Estimates for ideal, clean interfaces

We ran ML-estimated r2SCAN+rVV10 on R-3m LiPb(10-11) on R-3m Sr3P2O8(01-12) (remark: this method failed a lab check: work of separation) and found that its interfacial work of separation is 1.03 J/m².
We ran ML-estimated r2SCAN+rVV10 on F-43m ZnS(110) on Ia-3 Pr2O3(110) and found that its interfacial work of separation is 1.37 J/m².
When the I4/mcm V5Si3(101)/C2/c Nb2O5(001) interface is calculated with ML-estimated r2SCAN+rVV10 (remark: this method failed a lab check: work of separation), the interfacial work of separation is 2.3 J/m².
We ran ML-estimated r2SCAN+rVV10 on the Fm-3m Rh2P(111)/Pnnm Ti2Se(010) interface and found that its interfacial work of separation is 3.01 J/m².